{"compound": "Y3AlS6", "space_group": "Cmc21", "system": "at T = 300 K", "method": "ML-r2SCAN", "isotopically pure lattice thermal conductivity [W/m·K]": 3.5}
{"compound": "PbFCl-type NdSF", "system": "at T = 300 K", "method": "ML-r2SCAN+rVV10", "isotopically pure lattice thermal conductivity [W/m·K]": 6.0}
{"compound": "Cd2Fe6Te8PS3", "space_group": "P21", "method": "ML-r2SCAN+rVV10", "isotope-pure κph at T = 300 K, averaged over directions (BTE, r2SCAN) [W/m·K]": 1.73}
{"compound": "Mg16SiSn8Ge8As3P31", "space_group": "P1", "system": "temperature: 300", "method": "ML-r2SCAN", "isotope-pure κph at T = 300 K, averaged over directions (BTE, r2SCAN) [W/m·K]": 11.6}
{"compound": "CsCoO2", "space_group": "Fd-3m", "system": "temperature: 300", "method": "ML-r2SCAN", "isotope-pure κph at T = 300 K, averaged over directions (BTE, r2SCAN) [W/m·K]": 3.3}
{"compound": "Li3Ga3SiSn2", "space_group": "F-43m", "method": "ML-r2SCAN", "isotope-pure κph at T = 300 K, averaged over directions (BTE, r2SCAN) [W/m·K]": 4.8}
{"compound": "RaCaCrF7", "space_group": "P2/c", "system": "at 300 K", "method": "ML-r2SCAN+U", "isotopically pure lattice thermal conductivity [W/m·K]": 1.25}
{"compound": "Sn9Ge3As16", "space_group": "I-42m", "system": "temperature: 300", "method": "ML-r2SCAN+rVV10", "isotope-pure κph at T = 300 K, averaged over directions (BTE, r2SCAN) [W/m·K]": 5.9}